compound & functional & remark & predicted Tauc optical gap [eV] \\
\hline
amorphous 76.6SnO$_2$–12.8ZrO$_2$–6.4Ga$_2$O$_3$–4.3MgO (mol%) & ML-r²SCAN with HSE06's shift & a learned potential made the glass; this method failed a lab check & 2.8 \\